Estimates for ideal, clean interfaces

AlF3(10-14) on Cu3TaTe4(110) by ML-r²SCAN+rVV10 => ideal work of separation (W_sep) 0.62 J/m2
LaNi2(100) on ferroelectric orthorhombic HfO2(110) by ML-r²SCAN+rVV10 (remark: this method failed a lab check: work of separation) => ideal work of separation (W_sep) 1.98 J/m2
YbIn(110) on Ta2N(10-10) by ML-r²SCAN+rVV10 => ideal work of separation (W_sep) 2.89 J/m2
CuS(0001) on LuMg(100) by ML-r²SCAN+rVV10 => ideal work of separation (W_sep) 4.79 J/m2
Pt3Sn(111) on SrHfO3(001) (orthorhombic perovskite structure) by ML-r²SCAN+rVV10 (remark: this method failed a lab check: a work of adhesion's change between two substrates) => separation work 1.16 J/m2
P-3m1 PtTe2(0001) on P4/mmm MnPt(110) by ML-r²SCAN+rVV10 => ideal work of separation (W_sep) 1.69 J/m2
β-W(111) on InN(0001)B by ML-r²SCAN+rVV10 (remark: this method failed a lab check: work of separation) => ideal work of separation (W_sep) 4.81 J/m2
CuGaO2(01-12) on Sb2TeSe2(0001) by ML-r²SCAN+rVV10 => ideal work of separation (W_sep) 0.4 J/m2
Ta(110) on Nb-ended NbB2(0001) (aluminium diboride structure) by ML-r²SCAN+rVV10 (remark: this method has passed no lab check, and failed one on pairs that react) => separation work 5.57 J/m2
Sr2NI(0001) on Rb2SnCl6(111) by ML-r²SCAN+rVV10 => ideal work of separation (W_sep) 0.15 J/m2
IrO2(101) on InS(010) by ML-r²SCAN+rVV10 (remark: this method failed a lab check: work of separation) => ideal work of separation (W_sep) 2.04 J/m2
Pnma TiB(001) on I-4 Ni3P(110) by ML-r²SCAN+rVV10 => ideal work of separation (W_sep) 4.58 J/m2
KBiS2(10-14) on ZnGa2O4(100) by ML-r²SCAN+rVV10 => ideal work of separation (W_sep) 0.95 J/m2
TmAu(110) on NiSi(001) by ML-r²SCAN+rVV10 => ideal work of separation (W_sep) 2.97 J/m2
Zr5Si3(10-10) on Ca3WO6(10-1) by ML-r²SCAN+rVV10 (remark: this method failed a lab check: work of separation) => ideal work of separation (W_sep) 2.4 J/m2
NiMnSb(110) on PaAs2(001) by ML-r²SCAN+rVV10 => ideal work of separation (W_sep) 1.76 J/m2